Machine-learning estimates, not calculations

{"formula": "zinc-blende ZnSe", "sg": "F-43m", "case": "cobalt interstitial beside aluminum replacing a zinc atom", "xc": "ML-estimated HSE06", "binding energy for Al_Zn(+1) + Co_i(0) → Al_Zn–Co_i(+1) [eV]": 0.08}
{"formula": "monoclinic HfO2", "sg": "P21/c", "case": "In_Hf-Ni_i pair", "xc": "ML-predicted HSE06", "binding energy for all-neutral constituents [eV]": 3.32}
{"formula": "4H-SiC", "sg": "P63mc", "case": "vanadium (V, which isn't a vacancy) on Si's site next to interstitial Co", "xc": "ML-HSE", "binding energy (positive if they attract) (vanadium_Si(-1) + Co_i(+1) → vanadium_Si–Co_i(0)) [eV]": 1.29}
{"formula": "fluorite CeO2", "case": "vacant Ce site paired with a K interstitial", "xc": "ML-predicted HSE06", "E_B (neutral) [eV]": 3.86}
{"formula": "alpha-quartz SiO2", "case": "Ca on Si's site next to Li on Si's site", "xc": "ML-HSE06", "complex binding energy, Ca_Si(-2) + Li_Si(-3) → Ca_Si–Li_Si(-5) [eV]": -2.7}
{"formula": "cubic indium oxide", "case": "substitutional carbon on the indium site adjacent to vanadium at an interstitial site", "xc": "surrogate HSE06 hybrid DFT", "binding energy Eb for EF at the CBM (positive if bound) [eV]": 1.93}
{"formula": "SiGe, ordered as zinc blende (the real alloy is random)", "case": "interstitial O and C on the Ge sublattice side by side", "xc": "ML-HSE06", "binding energy (positive if they attract) (between neutral defects) [eV]": 0.65}
{"formula": "Si2N2O", "sg": "Cmc21", "case": "complex of a nitrogen atom occupying an oxygen site and a silicon vacancy", "xc": "ML-estimated HSE06", "binding energy (positive if they attract) (Fermi level at the conduction band's bottom) [eV]": -2.09}
{"formula": "wurtzite AlN", "sg": "P63mc", "case": "Si substituting for Al next to interstitial C", "xc": "ML-estimated HSE06", "binding energy for Si_Al(+1) + C_i(-1) → Si_Al–C_i(0) [eV]": 1.25}
{"formula": "β-Ga2O3", "case": "Cl_O-I_O complex", "xc": "ML-predicted HSE06", "defect-pair binding energy for Cl_O(+1) + I_O(+3) → Cl_O–I_O(+4) [eV]": -0.6}
{"formula": "wurtzite GaN", "case": "Ag_Ga-P_N complex", "xc": "ML-estimated HSE06", "equilibrium binding energy at mid-gap [eV]": 0.65}
{"formula": "α-Al2O3", "case": "Si substituting for Al and Li substituting for Al side by side", "xc": "surrogate HSE06", "stabilization energy of the pair in Li_Al(-2) + Si_Al(-1) → Li_Al–Si_Al(-3) [eV]": -0.32}
{"formula": "diamond cubic Si", "case": "S substituting for Si next to Ag substituting for Si", "xc": "ML-predicted HSE06", "binding energy for E_F pinned at the conduction band's bottom [eV]": 2.25}
{"formula": "CuAu-I ordered InGaAs2", "case": "Mn substituting for In as a nearest neighbour of Se at a site normally held by As, an ordered alloy", "xc": "ML-predicted HSE06", "binding energy for Mn_In(-1) + Se_As(+1) → Mn_In–Se_As(0) [eV]": 0.51}
{"formula": "HfZrO4", "sg": "Pc", "case": "complex of Mg in place of one Zr atom and a Mg atom occupying a Zr site, an ordered alloy", "xc": "ML-predicted HSE06", "binding energy for E_F pinned at the host's own trapped hole's level [eV]": 0.89}
{"formula": "hafnon, HfSiO4", "case": "complex of Br on the O sublattice and N at a site normally held by O at nearest-neighbour separation", "xc": "ML-HSE06", "complex binding energy, Br_O(+1) + N_O(+2) → Br_O–N_O(+3) [eV]": -0.06}